A fitted model's guesses:

With ML-HSE06+SOC, we obtain for the Ga0.875Al0.125N/In0.125Al0.25Ga0.625N interface, strained to GaN (10−10) (remark: this method failed a lab check) an Ev(first layer) - Ev(second layer) of -0.04 eV.

With ML-HSE06+SOC, we obtain for the InSb/In0.25Al0.75As0.3125Sb0.6875 interface, strained to AlSb (001) (remark: this method failed a lab check) an Ev(first layer) - Ev(second layer) of 0.69 eV.

Calculations on the Al0.6875Ga0.3125As0.25P0.625Sb0.125/Mg0.4375Hg0.5625S interface, strained to MgS (110) with ML-HSE06+SOC (remark: this method failed a lab check) yield an Ev(first layer) - Ev(second layer) of 0.94 eV.

Calculations on GaAs/In0.5Al0.5As on InP(001) with ML-HSE06+SOC (remark: this method failed a lab check) yield an Ev(first layer) - Ev(second layer) of 0.45 eV.

With ML-HSE06+SOC, we obtain for Al0.0625Ga0.9375N/In0.125Al0.875N on Al0.5625Ga0.4375N(0001) (remark: this method failed a lab check) an Ev(first layer) - Ev(second layer) of 0.43 eV.

Calculations on the AlSb0.8125P0.1875/Zn0.0625Cd0.9375S0.9375Se0.0625 interface, strained to InAs0.9375Sb0.0625 (110) with ML-HSE06+SOC (remark: this method failed a lab check) yield an Ev(first layer) - Ev(second layer) of 1.44 eV.

Calculations on the MgS/Ga0.8125In0.1875As interface, strained to InP (001) with ML-HSE06+SOC (remark: this method failed a lab check) yield an Ev(first layer) - Ev(second layer) of -2.23 eV.

Calculations on the Al0.25In0.75P/Hg0.6875Zn0.3125S0.875Te0.125 interface, strained to InP (001) with ML-HSE06+SOC (remark: this method failed a lab check) yield an Ev(first layer) - Ev(second layer) of 0.01 eV.

Calculations on the InP0.375As0.625/Al0.5625Ga0.4375As0.5Sb0.5 interface, strained to AlAs0.4375Sb0.5625 (001) with ML-HSE06+SOC (remark: this method failed a lab check) yield an Ev(first layer) - Ev(second layer) of -0.23 eV.

Calculations on In0.625Al0.375As/Al0.25Ga0.75As0.0625Sb0.9375 on Zn0.4375Cd0.5625Se(110) with ML-HSE06+SOC (remark: this method failed a lab check) yield an Ev(first layer) - Ev(second layer) of -0.90 eV.

With ML-HSE06+SOC, we obtain for the Ga0.75In0.25As/In0.75Al0.25As0.75Sb0.25 interface, strained to InP (001) (remark: this method failed a lab check) an Ev(first layer) - Ev(second layer) of -0.20 eV.

With ML-HSE06+SOC, we obtain for the GaSb0.625As0.375/Ga0.9375Al0.0625Sb interface, strained to GaSb (001) (remark: this method failed a lab check) an Ev(first layer) - Ev(second layer) of -0.02 eV.

Calculations on the Cd0.9375Zn0.0625Se/Hg0.1875Cd0.125Mg0.6875Se interface, strained to ZnS0.3125Te0.6875 (001) with ML-HSE06+SOC (remark: this method failed a lab check) yield an Ev(first layer) - Ev(second layer) of 0.39 eV.

Calculations on the GaSb/In0.25Al0.375Ga0.375As0.25Sb0.75 interface, strained to InP (001) with ML-HSE06+SOC (remark: this method failed a lab check) yield an Ev(first layer) - Ev(second layer) of 0.29 eV.

With ML-HSE06+SOC, we obtain for the In0.1875Ga0.8125As0.5Sb0.5/Ga0.0625In0.9375P interface, strained to InP (110) (remark: this method failed a lab check) an Ev(first layer) - Ev(second layer) of 0.90 eV.

Calculations on the Ga0.25Al0.75As/Zn0.125Mg0.875S0.0625Se0.9375 interface, strained to AlAs0.4375P0.5625 (001) with ML-HSE06+SOC (remark: this method failed a lab check) yield an Ev(first layer) - Ev(second layer) of 1.41 eV.

With ML-HSE06+SOC, we obtain for In0.875Al0.125As0.75Sb0.25/In0.8125Al0.0625Ga0.125As on Ge(110) (remark: this method failed a lab check) an Ev(first layer) - Ev(second layer) of 0.38 eV.

Calculations on the AlSb/In0.1875Al0.125Ga0.6875Sb interface, strained to GaSb (110) with ML-HSE06+SOC (remark: this method failed a lab check) yield an Ev(first layer) - Ev(second layer) of -0.45 eV.

Calculations on the InP0.3125As0.6875/Ga0.375In0.625As interface, strained to InAs (001) with ML-HSE06+SOC (remark: this method failed a lab check) yield an Ev(first layer) - Ev(second layer) of -0.20 eV.

With ML-HSE06+SOC, we obtain for the Al0.875In0.125Sb/Al0.6875In0.3125Sb interface, strained to GaAs (001) (remark: this method failed a lab check) an Ev(first layer) - Ev(second layer) of -0.13 eV.

Calculations on the Zn0.0625Mg0.9375S0.5625Se0.4375/Al0.625In0.375As interface, strained to InP (001) with ML-HSE06+SOC (remark: this method failed a lab check) yield an Ev(first layer) - Ev(second layer) of -1.73 eV.

With ML-HSE06+SOC, we obtain for the AlN/Al0.8125In0.1875N interface, strained to GaN (10−10) (remark: this method failed a lab check) an Ev(first layer) - Ev(second layer) of -0.30 eV.

With ML-HSE06+SOC, we obtain for AlSb/In0.125Al0.5625Ga0.3125As0.125Sb0.875 on Hg0.4375Mg0.5625Se(001) (remark: this method failed a lab check) an Ev(first layer) - Ev(second layer) of -0.14 eV.

Calculations on Ge/In0.3125Al0.6875As on InAs(001) with ML-HSE06+SOC (remark: this method failed a lab check) yield an Ev(first layer) - Ev(second layer) of 0.90 eV.